Neural-network predictions for possibly hypothetical materials (not simulated directly)

A (112)-oriented surface of Na2K2B2O5 in Cmcm (from the bulk band edges) was studied in ML-HSE06, where its E_vac − E_VBM equals 4.51 eV.

amorphous SiO2/HfO2 with an oxide layer of 75% Pr and 25% Al was studied in ML-r²SCAN (remark: a learned potential made the glass; this method failed a lab check; the HfO2 is largely crystalline), where its shift in threshold voltage equals -0.479 V.